MoTeO6 (space group Pc); ML-r²SCAN; static dielectric constant κ 28.6